Estimated by a model fitted to DFT

Calculations on Fm-3m Rb2Te(111) covered by Fm-3m SrS(100) with estimated r2SCAN+rVV10 yield a separation work of 0.21 J/m2.

Calculations on Pbca HfO2(001) covered by Fm-3m TaN(100) with estimated r2SCAN+rVV10 (remark: this method failed a lab check: work of separation) yield a separation work of 2.23 J/m2.

With estimated r2SCAN+rVV10, we obtain for Cmcm CaPtO3(110) covered by Fm-3m ZrO2(110) a separation work of 2.65 J/m2.

Calculations on Pnma Nb2C(100) covered by Pbcn W2C(010) with estimated r2SCAN+rVV10 yield a separation work of 5.13 J/m2.